Estimates, from a fitted model

For each compound: ML-estimated band gap [eV]; ML-estimated polycrystalline shear modulus [gigapascals]
Sr0.1SePb0.9 | 0.43, 26.1
Al2In2WO9 | 3.80, 83
Cd0.2Al0.096In2.304Ag0.4Te4 | 0.76, 14.0
Na2Mo3S3O16 | 3.11, 19.9
CdGa0.06In1.94O4 | 2.85, 51
NaEr0.99Y0.01S2 | 3.92, 32.8
Eu2Cd3Sn3S8 | 1.71, 24.0
Al1.4Fe0.6O3 | 2.79, 109
KBi0.54Sb0.46Te2 | 0.44, 14.6
PrInS3 | 1.59, 31.2
BaZr0.5Y0.5O2.95 | 4.82, 83
Si0.95C0.05O2 | 8.53, 44.2
Sr2PrNbO6 | 3.81, 61
RbEr9(Sr2S9)2 | 2.77, 33.1
Nd2Zr0.5Hf1.5O7 | 4.81, 89
Ge0.07Te0.06Pb0.94Se0.93 | 0.24, 24.9
Co0.38Ga1.62O3 | 3.40, 83
BaSrZn0.97Ca0.03As2 | 1.08, 26.7
Lu0.44Dy0.56VO4 (I41/amd) | 3.63, 53
TlCrS2O8 (No. 2) | 3.04, 25.5
PbS2 | 1.08, 24.9
GaFe3B13As3O30 | 3.31, 65
Gd4Ga0.94Er0.06BiO9 | 3.87, 51
BaAl2Bi2Te2Se5 | 1.09, 17.1
Mg6P7IrO25 | 4.40, 58
K1.2Na2.8MgSi2Se6 | 2.88, 14.0
Zr0.91Cu0.09O2 | 3.42, 80
ZnAlScTe4 | 1.17, 17.2
Os0.99Tm0.01AsS | 1.29, 121
BaHfTl2Se4 | 1.56, 15.5
Tb4O3C2 | 1.27, 70
GdCu3(OH)6Br3 | 2.41, 18.4